Task: estimate the ML-r2SCAN+rVV10 result for MgGa2GeSb4 in I-42m.
Answer: ΔE_f -0.1 eV atom⁻¹

Q: What does ML-r²SCAN give for LaY2Au3 in P4/mmm?
A: The ΔE_f is -0.9 eV atom⁻¹.

Task: estimate the ML-r2SCAN+rVV10 result for K3Mg7Sc3Ag3Sn4 in I4mm.
Answer: ΔE_f -0.3 eV atom⁻¹

Q: What does ML-r2SCAN+rVV10 give for PdHg2 in Cmmm?
A: The ΔE_f is -0.1 eV atom⁻¹.

Q: What does ML-r²SCAN give for BaCa2Mn4Ga6Tc2 in Pmmm?
A: The ΔE_f is -0.3 eV atom⁻¹.

Q: What does ML-r²SCAN give for CaLa6Mg2 in C2/m?
A: The ΔE_f is 0.0 eV atom⁻¹.

Q: What does ML-r²SCAN give for Ba2Lu2O5 in Cmc21?
A: The ΔE_f is -3.3 eV atom⁻¹.

Task: estimate the ML-HSE result for ordered Mg0.8Cd0.2Se in P3m1.
Answer: ΔE_f -1.3 eV atom⁻¹

Task: estimate the ML-r²SCAN result for HfMoSn4 in I4/mcm.
Answer: ΔE_f -0.1 eV atom⁻¹

Q: What does ML-r²SCAN give for Sc2TiBe3Te4S3 in P-1?
A: The ΔE_f is -1.2 eV atom⁻¹.

Task: estimate the ML-PBE0 result for Rb2TlBiF6 in P21/c.
Answer: ΔE_f -2.5 eV atom⁻¹

Task: estimate the ML-r2SCAN+rVV10 result for C13H14N2O6S in P-1.
Answer: ΔE_f -0.3 eV atom⁻¹